Output of a DFT surrogate for known or invented materials (not first-principles results):

We ran ML-HSEsol on Cs4InGa3Se8 (Cc, no. 9) (remark: without LO-TO splitting) and found that its highest optical phonon frequency at Γ is 293 cm⁻¹.
We ran ML-r²SCAN+U on Sr5O3 (Cmcm, no. 63) (remark: without LO-TO splitting) and found that its highest optical phonon frequency at Γ is 366 cm⁻¹.
We ran ML-r²SCAN+U on Sr5V2O10 (P-1, no. 2) (remark: without LO-TO splitting) and found that its highest optical phonon frequency at Γ is 885 cm⁻¹.
When SeAuIn2Te4 (I-4) is calculated with ML-r²SCAN+rVV10 (remark: without LO-TO splitting), the highest optical phonon frequency at Γ is 179 cm⁻¹.
When K8Mn8O21 (Pm, no. 6) is calculated with ML-r²SCAN+U (remark: without LO-TO splitting), the highest optical phonon frequency at Γ is 803 cm⁻¹.
We ran ML-r²SCAN on Ba2AlO4 (P4_222, no. 93) (remark: without LO-TO splitting) and found that its highest optical phonon frequency at Γ is 797 cm⁻¹.
We ran ML-r²SCAN on Se2SO4F6 (I-4, no. 82) (remark: without LO-TO splitting) and found that its highest optical phonon frequency at Γ is 1118 cm⁻¹.
When Ca2LiZn2P3 (P6_3/mmc, no. 194) is calculated with ML-r²SCAN (remark: without LO-TO splitting), the highest optical phonon frequency at Γ is 390 cm⁻¹.
We ran ML-r²SCAN+U on Sr6V7Bi2Ir3O30 (Cmc2_1, no. 36) (remark: without LO-TO splitting) and found that its highest optical phonon frequency at Γ is 907 cm⁻¹.
When CuC5 (P-3m1) is calculated with ML-r²SCAN (remark: without LO-TO splitting), the highest optical phonon frequency at Γ is 1674 cm⁻¹.
We ran ML-r²SCAN on Mg2NbN3 (C2/c, no. 15) (remark: without LO-TO splitting) and found that its highest optical phonon frequency at Γ is 811 cm⁻¹.
When Ag2BeGeSe4 (Cmc21) is calculated with ML-r²SCAN (remark: without LO-TO splitting), the highest optical phonon frequency at Γ is 477 cm⁻¹.
We ran ML-r²SCANh on Sr2CaWO6 (Pmmn, no. 59) (remark: without LO-TO splitting) and found that its highest optical phonon frequency at Γ is 853 cm⁻¹.
We ran ML-r²SCAN on BaYSn7Rh (I-4, no. 82) (remark: without LO-TO splitting) and found that its highest optical phonon frequency at Γ is 191 cm⁻¹.
We ran ML-r²SCAN+U on Ta8Fe7CoW8O48 (P-1, no. 2) (remark: without LO-TO splitting) and found that its highest optical phonon frequency at Γ is 901 cm⁻¹.
We ran ML-r²SCAN+U on Mn3Zn2Ni3O14 (P1) (remark: without LO-TO splitting) and found that its highest optical phonon frequency at Γ is 765 cm⁻¹.